## ReI3 (P2_1/m), palladium-for-iodine substitution
ML-HSE06 results
remark: further charges may be stable
transition level above valence band (0/-1): 0.98 eV

## Ag1 Ba1 Sb1 (P6₃/mmc), Ir substitutional on Sb (IrSb)
ML-HSE06 results
remark: further charges may be stable
transition level above valence band (0/-1): 0.06 eV

## Ag1 In1 Mg2 S4 (I4̄2m), Ag-on-Mg antisite defect (AgMg)
ML-r²SCAN with HSE06 band edges results
remark: further charges may be stable
transition level above valence band (0/-1): 1.09 eV

## Ba2 O6 Sb1 Y1 (Fm3̄m), N substitutional on Sb (NSb)
ML-HSE06 results
remark: further charges may be stable
transition level above valence band (0/-1): 2.48 eV

## Gd3 O3 Sb1 (C2/m), vacant Sb site (VSb)
ML-HSE06 results
remark: further charges may be stable
transition level above valence band (0/-1): 0.81 eV

## As2 O7 Ti1 (C2/c), Mn substitutional on Ti (MnTi)
ML-HSE06 results
remark: further charges may be stable
transition level above valence band (0/-1): 2.37 eV

## PbGe(YO3)2 (R-3), O vacancy
ML-r²SCAN with HSE06 band edges results
remark: further charges may be stable
transition level above valence band (0/-1): 3.59 eV

## Ga1 In1 O3 (R3̄), Ce substitutional on In (CeIn)
ML-DD-RSH-CAM results
remark: further charges may be stable
transition level above valence band (0/-1): 4.68 eV

## Ni5 O15 Ta4 (P3̄m1), N substitutional on O (NO)
ML-HSE06 results
remark: further charges may be stable
transition level above valence band (0/-1): 1.31 eV

## Al1 Fe2 Ga1 S2 Se2 (C2), vacant Fe site (VFe)
ML-r²SCAN with HSE06 band edges results
remark: further charges may be stable
transition level above valence band (0/-1): 0.98 eV

## NbSe4 (C2/c), N on Se's site
ML-HSE06 results
remark: further charges may be stable
transition level above valence band (0/-1): 0.86 eV

## Ruddlesden-Popper Ca₃Ti₂O₇, Zn substitutional on Ti (ZnTi)
ML-r²SCAN with HSE06 band edges results
remark: further charges may be stable
transition level above valence band (0/-1): 1.07 eV

## Mg1 Se1 (Fm3̄m), Fe substitutional on Mg (FeMg)
ML-r²SCAN with HSE06 band edges results
remark: further charges may be stable
transition level above valence band (0/-1): 2.56 eV

## Be1 Li1 P1 (P4/nmm), Au substitutional on Li (AuLi)
ML-HSE06 results
remark: further charges may be stable
transition level above valence band (0/-1): 1.54 eV

## CuAlTeSe (I212121), Al vacancy
ML-r²SCAN+rVV10 with HSE06 band edges results
remark: further charges may be stable
transition level above valence band (0/-1): 0.24 eV

## Zn3Te2S (Cc), Mg on Zn's site
ML-HSE06 results
remark: further charges may be stable
transition level above valence band (0/-1): 2.51 eV

## ordered Ga₀.₇₅In₀.₂₅N (Cm), vacant N site (VN)
ML-HSE06 results
remark: further charges may be stable
transition level above valence band (0/-1): 2.43 eV

## BaAgAsO4 (Cmcm), Br on O's site
ML-DD-RSH-CAM results
remark: further charges may be stable
transition level above valence band (0/-1): 3.56 eV

## P2O3 (P21/c), Se on P's site
ML-r²SCAN+rVV10 with HSE06 band edges results
remark: further charges may be stable
transition level above valence band (0/-1): 2.47 eV

## Li3 P1 Te4 (Pmn2₁), vacant Li site (VLi)
ML-HSE06 results
remark: further charges may be stable
transition level above valence band (0/-1): 0.35 eV

## Cu1 Se2 Y1 (C2/m), N substitutional on Se (NSe)
ML-HSE06 results
remark: further charges may be stable
transition level above valence band (0/-1): 0.01 eV

## Al1 Na4 Se3 (C2/m), Ge substitutional on Al (GeAl)
ML-r²SCAN+rVV10 with HSE06 band edges results
remark: further charges may be stable
transition level above valence band (0/-1): 1.82 eV

## Hf1 O4 Sn1 (Cmmm), In substitutional on Sn (InSn)
ML-DD-RSH-CAM results
remark: further charges may be stable
transition level above valence band (0/-1): 1.56 eV

## Ce1 Na2 S3 (C2/m), Ce interstitial (Ceᵢ)
ML-DD-RSH-CAM results
remark: further charges may be stable
transition level above valence band (0/-1): 2.87 eV

## Ca6 O8 Zr1 (Fm3̄m), Nb substitutional on Zr (NbZr)
ML-HSE06 results
remark: further charges may be stable
transition level above valence band (0/-1): 5.16 eV

## Ca2 In1 Na1 Te4 (I4̄2m), vacant Na site (VNa)
ML-r²SCAN+rVV10 with HSE06 band edges results
remark: further charges may be stable
transition level above valence band (0/-1): 0.45 eV

## LaAg2AlTe4 (P3112), Al on Ag's site
ML-DD-RSH-CAM results
remark: further charges may be stable
transition level above valence band (0/-1): 1.55 eV

## In1 P1 (P6₃mc), S substitutional on P (SP)
ML-r²SCAN+rVV10 with HSE06 band edges results
remark: further charges may be stable
transition level above valence band (0/-1): 1.70 eV

## Mo4 O16 Rb5 Y1 (C2/c), N substitutional on O (NO)
ML-DD-RSH-CAM results
remark: further charges may be stable
transition level above valence band (0/-1): 4.07 eV

## Bi1 Cd2 O6 Pa1 (R3), Pb substitutional on Bi (PbBi)
ML-r²SCAN with HSE06 band edges results
remark: further charges may be stable
transition level above valence band (0/-1): 1.03 eV

## Ag3 Ge3 P6 Sn2 (I4̄3m), C substitutional on P (CP)
ML-r²SCAN with HSE06 band edges results
remark: further charges may be stable
transition level above valence band (0/-1): 0.02 eV